Estimates for ideal, clean interfaces

Compound & Theory & Remark & Work of separation [J m-2] \\
\hline
TbMg(100)/samarium oxysulfide (01$\bar{1}$1) & surrogate r2SCAN+rVV10 & this method failed a lab check: work of separation & 1.95 \\